Ta$_3$Ti$_6$Re$_2$B$_6$C (R3m, rhombohedral); ML-r2SCAN meta-GGA; average linear thermal expansion coefficient at 300 K 5.4 ppm/°C
monolayer MoSi2N4 on CoSi2(111); ML-r²SCAN+rVV10; energy per unit area to separate the interface into unrelaxed slabs 0.34 J/m²
non-crystalline In–Te–Se–S (27 at.% In, 41 at.% Te, 19 at.% Se and 13 at.% S); ML-r²SCAN with HSE06's shift (remark: a learned potential made the glass; this method failed a lab check); predicted Tauc-plot optical bandgap 0.88 eV
RbHgF$_4$ (C2/c, monoclinic); ML-r2SCAN meta-GGA; hole effective mass m$_h$* 9.5 m0
SbSiS3 (Pnma), at 300 K; ML-r²SCAN+rVV10; lattice thermal conductivity κ$_{pure}$ of isotopically pure material 1.98 W/m-K
body-centered cubic Nb, dilute P impurity; ML-r2SCAN meta-GGA; enthalpy of solution from the pure element -1.41 eV
ScNi$_2$ (100)/GeSb$_2$Te$_4$ (0001) Schottky contact; ML-r²SCAN+rVV10 with HSE06 band edges (remark: this method failed a lab check); Φ$_{Bn}$ 0.05 eV
β-Ga$_2$O$_3$/β-(Al$_{0.625}$Ga$_{0.375}$)$_2$O$_3$ interface grown on β-Al$_{1.25}$In$_{0.5}$Ga$_{0.25}$O$_3$(−201); an ML model of a dielectric-dependent hybrid + spin-orbit coupling (remark: this method failed a lab check); CBM of β-Al$_{1.25}$Ga$_{0.75}$O$_3$ relative to β-Ga$_2$O$_3$ 1.01 eV
ordered Mg$_{0.125}$Zn$_{0.875}$O (Cm, monoclinic), Be interstitial defect (Be$_\text{i}$); an ML model of the study of a defect (r²SCAN, against HSE06's band edges) (remark: further charges may be stable); formation energy of the defect with the Fermi level at mid-gap, under growth conditions that favour it 0.56 eV
Ca$_2$MnIn$_2$GeSi$_2$ (R3m, rhombohedral); ML-r2SCAN meta-GGA; ΔE$_f$ -0.36 eV atom⁻¹
Si-terminated CoSi (111) with a Ni (001) overlayer; ML-r²SCAN+rVV10 (remark: this method failed a lab check); work of separation 4.23 J/m²
ordered Al$_{0.5}$Ga$_{0.5}$As$_{0.5}$P$_{0.5}$ (R3m, rhombohedral), (11-20) surface plane; ML-RPBE; H adsorption energy (RPBE) 0.55 eV
La$_3$Ni$_2$Au$_2$ (C2/m, monoclinic); ML-r2SCAN meta-GGA; plasma energy ħω_p 3.12 eV
TlFe$_2$Te$_3$ (Cc, monoclinic), (2 2 -1) surface plane; ML-r²SCAN+rVV10; surface energy γ 0.35 J/m²
non-crystalline Ge–Si–Te–Se (24 at.% Ge, 22 at.% Si, 23 at.% Te and 31 at.% Se); ML-r²SCAN+rVV10 (remark: a learned potential made the glass); mass per unit volume 4.29 g/cm³
Pd$_{14}$SnSb (P4/mmm, tetragonal), Sb vacancy migration, path: the easiest; ML-r²SCAN on a learned potential's paths; activation barrier for hopping 1.83 eV